According to ML-r2SCAN + SOC, Cu2Sb6WAu4O26 [Pban] has a conduction spin splitting of 0 meV.